Values estimated by a neural network for known or invented materials.

When monoclinic La$_2$MgTiO$_6$ (111) [P2$_1$/c] is calculated with ML-r2SCAN+rVV10, the VBM depth below vacuum is 6.20 eV.
We ran ML-r²SCAN on the (001) surface of Mg8RbAl6MoCl32 [P-1] and found that its VBM depth below vacuum is 5.15 eV.
We ran ML-r2SCAN+rVV10 on orthorhombic RbCuNpSe$_3$ (021) [Cmcm] and found that its VBM depth below vacuum is 4.40 eV.
We ran ML-r²SCAN on the (102) surface of YAg2ScS4 [P2/m] and found that its VBM depth below vacuum is 5.50 eV.